Surrogate-model predictions

Calculations on Br at a site normally held by O adjacent to As on the Hf sublattice in monoclinic HfO2 (space group P21/c) with ML-predicted HSE06 (remark: shallow levels aren't counted) yield a transition level for -2/-4 relative to the VBM of 5.48 eV.